Machine-learning estimates for possibly hypothetical materials (not first-principles results).

We ran ML-DFT-r2SCAN on amorphous Zr-Si-Hf-O-N (cation ratio Zr:Si:Hf = 72:19:9, N/(N+O) = 0.47) (remark: a learned potential made the glass) and found that its dielectric constant κ (static) is 24.4.
We ran ML-DFT-r2SCAN on amorphous Si49Al36La15 oxide (remark: a learned potential made the glass) and found that its dielectric constant κ (static) is 8.0.